Surrogate-model predictions

wurtzite AlN, Cl_i interstitial beside Mg in place of one Al atom; surrogate HSE06; association energy for Mg_Al(-1) + Cl_i(-1) → Mg_Al–Cl_i(-2): 0.03 eV
wurtzite GaN, single Mo atom replacing Ga next to Zn substituting for Ga; surrogate HSE06; fixed-charge binding energy for Mo_Ga(+2) + Zn_Ga(-1) → Mo_Ga–Zn_Ga(+1): 1.02 eV
monoclinic HfO2, extra, interstitial Cu atom paired with an extra, interstitial Li atom; ML-HSE06; binding energy associated with Cu_i(+3) + Li_i(+1) → Cu_i–Li_i(+4): -0.4 eV
silicon, Fe_i defect and a single Si vacancy on neighbouring sites; surrogate HSE06; binding energy evaluated at the valence band's top: 1.27 eV
β-Ga2O3, B in place of one Ga atom paired with substitutional Mo on the Ga sublattice; ML-estimated HSE06; charge-conserving binding energy for B_Ga(0) + Mo_Ga(0) → B_Ga–Mo_Ga(0): 0.17 eV
α-Al2O3 in R-3c, sulfur replacing an oxygen atom paired with silicon substituting for oxygen; ML-estimated HSE06; binding energy (positive if they attract) (S_O(0) + Si_O(+6) → S_O–Si_O(+6)): 1.43 eV
4H-SiC, K interstitial beside an extra, interstitial C atom; ML-predicted HSE06; fixed-charge binding energy (q = +1): 0.65 eV
α-quartz SiO2, Ge_Si-Sc_Si pair; ML-predicted HSE06; binding energy (positive if they attract) (Ge_Si(0) + Sc_Si(+1) → Ge_Si–Sc_Si(+1)): 0.17 eV